Estimates for ideal, clean interfaces

tetragonal FePt(001) on rhombohedral MgB9N(10-11) by ML-r2SCAN+rVV10 (remark: this method failed a lab check: work of separation) => work of separation 3.9 J/m²
hexagonal LaCu2(0001) on cubic TiIr3(110) by ML-r2SCAN+rVV10 => work of separation 4.3 J/m²
fcc Au(111) on orthorhombic PdP2O6(010) by ML-r2SCAN+rVV10 (remark: this method failed a lab check: work of separation) => work of separation 0.5 J/m²
cubic InP(110) on tetragonal AlGaAs2(001) [zincblende (100)] by ML-r2SCAN+rVV10 => work of separation 0.8 J/m²
hexagonal Ho(10-10) on orthorhombic Sr3Sn2O7(100) by ML-r2SCAN+rVV10 (remark: this method failed a lab check: work of separation) => work of separation 1.4 J/m²
cubic TiC(100) on rhombohedral CaPtF6(11-20) by ML-r2SCAN+rVV10 (remark: this method failed a lab check: work of separation) => work of separation 1.6 J/m²
CrB-type NiB(110) on cubic SrTiO3(100) by ML-r2SCAN+rVV10 (remark: this method failed a lab check: work of separation) => work of separation 1.7 J/m²
B1 KI(100) on rhombohedral BaGeF6(01-12) by ML-r2SCAN+rVV10 => work of separation 0.3 J/m²
B2 YAg(110) on orthorhombic Cu3Ge(001) by ML-r2SCAN+rVV10 => work of separation 2.5 J/m²
cubic Na2Se(111) on rhombohedral Ga2O3(0001) by ML-r2SCAN+rVV10 => work of separation 1.7 J/m²
Pm-3m ZrRu(111) on P6/mmm SrPd5(10-10) by ML-r2SCAN+rVV10 => work of separation 4.1 J/m²
Hf(0001) coating on BaO(001) by ML-r2SCAN+rVV10 (remark: this method failed a lab check: a work of adhesion's change between two substrates) => work of separation 1.5 J/m²
C15 NdMg2(110) on hexagonal MoC(10-10) by ML-r2SCAN+rVV10 => work of separation 3.4 J/m²
chalcopyrite AgAlTe2(110) on half-Heusler TaRuSb(110) by ML-r2SCAN+rVV10 => work of separation 1.9 J/m²
cubic LaPt2(110) on cubic LiBr(100) by ML-r2SCAN+rVV10 (remark: this method failed a lab check: work of separation) => work of separation 0.7 J/m²
CsCl-type SmRh(100) on orthorhombic Bi2SiO5(100) by ML-r2SCAN+rVV10 (remark: this method failed a lab check: work of separation) => work of separation 3.1 J/m²